Cs2HgSiTe4(111) (P2/c, monoclinic) by ML-r²SCAN+rVV10 → E_vac − E_VBM 4.31 eV
a-Fe60Ta24B16 by ML-DFT-r2SCAN (remark: a learned potential made the glass) → material density 10.73 g/cm^3
Pd3Pb on H-terminated diamond (001) by ML-DFT-r2SCAN → specific interface energy γ_i 1.17 J m⁻²
LiPd6Ge (Fm-3m, cubic) by ML-DFT-r2SCAN → modulus of rigidity 34.8 GPa
KMgF3 (110) covered by Au (001) by ML-r²SCAN+rVV10 with HSE06 band edges → electron barrier height 4.15 eV
Rb2CdBr4 (I4/mmm), interstitial Br by ML-DD-RSH-CAM (remark: further charges may be stable) → acceptor ionization energy (-1/0) 2.38 eV
Co2ZnSn2 (P4/mbm, tetragonal) by ML-DFT-r2SCAN → predicted bandgap 0.00 eV
AlGaSeS2 (I41md, tetragonal), T = 300 K by ML-r²SCAN+rVV10 → k_L (no isotope scattering) 5.5 W/mK
CsAcTiS4 (P21/m, monoclinic), N_{S} center by ML-DFT-HSE06 (remark: further charges may be stable) → acceptor ionization energy (-1/0) 0.94 eV
BF3(01-15) (R-3c, rhombohedral) by ML-DFT-r2SCAN → E_vac − E_VBM 10.27 eV
LiGaTe2 (Pna21) by ML-DFT-r2SCAN → clamped-ion dielectric permittivity ε(∞) 6.51
Y2Zn2Sn (Cmcm, orthorhombic) by ML-DFT-r2SCAN → modulus of rigidity 44.4 GPa
TlPb2Br3Cl2 (F-43m, cubic) by ML-r²SCAN+rVV10 (remark: without LO-TO splitting) → ω_max(Γ) 168 1/cm
Cr (110)/ML GeS by ML-r²SCAN+rVV10 → work per unit area to rigidly separate the interface 4.61 J m⁻²
RbBa3BiO6 (P1), Rb on Ba's site, in the growth that favours it most by ML-r²SCAN with HSE06 band edges (remark: further charges may be stable) → formation energy (E_F = E_g/2) 0.33 eV
MoRe3 (P63/mmc) by ML-DFT-r2SCAN → predicted bandgap 0.00 eV
Cs6TlGaSb4 (I222, orthorhombic), H_{i} center by an ML model of the study of a defect (r²SCAN+rVV10, against HSE06's band edges) (remark: further charges may be stable) → mid-gap defect formation energy in the most favourable chemical-potential limit 1.01 eV
GaAs1−xSbx (x = 0.4375)/InxAl1−xP (x = 0.8125) heterojunction, (001) orientation, at the in-plane lattice constant of InAs by ML-HSE06 with spin–orbit coupling (remark: this method failed a lab check) → conduction band offset E_c(second layer) − E_c(first layer) 0.27 eV
Sn (I41/amd, tetragonal), isolated Ru solute atom by ML-DFT-r2SCAN → impurity solution energy relative to its pure element 0.96 eV
a-Ni68Zr24Ti8 by ML-DFT-r2SCAN (remark: a learned potential made the glass) → material density 8.01 g/cm^3
cubic LaPd3 (110)/cubic InAs (110) by ML-r²SCAN+rVV10 (remark: this method failed a lab check) → separation work 2.13 J m⁻²
ZrTiNb4O8N4(100) (C2/m, monoclinic) by ML-DFT-r2SCAN → E_vac − E_VBM 6.81 eV
Zr2BH (R-3m) by ML-DFT-r2SCAN → resistivity ρ at 300 K 26.5 μΩ cm
Ta6NbMo5 (Cmmm), neutral Nb vacancy, Nb-rich by ML-DFT-r2SCAN → formation energy E_f 3.26 eV
LiTlZn2O4 (I-42m, tetragonal) by ML-DFT-r2SCAN → predicted bandgap 0.77 eV
Pm-3m ThTe(110) on P42/mnm TiO2(100) by ML-r²SCAN+rVV10 (remark: this method failed a lab check) → separation work 1.83 J m⁻²
LaScRhAu6 (P-1, triclinic) by ML-DFT-r2SCAN → resistivity ρ at 300 K 25.9 μΩ cm
SrSnO3/Ca0.5Pb0.5SnO3 on KTa0.5Nb0.5O3(001) by an ML model of a dielectric-dependent hybrid with spin–orbit coupling (remark: this method failed a lab check) → conduction band offset E_c(second layer) − E_c(first layer) 0.36 eV
non-crystalline 42.1Al2O3-33.3Y2O3-24.6SiO2 (mol%) by ML-r²SCAN with HSE06's shift (remark: a learned potential made the glass; this method failed a lab check) → predicted band gap energy by the Tauc method 5.94 eV
Sc12Ga3GeN4 (Pm-3m, cubic) by ML-DFT-r2SCAN → resistivity ρ at 300 K 40.7 μΩ cm
InC6H2O4P2·2H2O(010) (P-1, triclinic), from the bulk band edges by ML-r²SCAN+rVV10 → E_vac − E_VBM 6.75 eV
Ti2N on BP (001) by ML-r²SCAN with HSE06 band edges (remark: this method failed a lab check) → electron barrier height 1.12 eV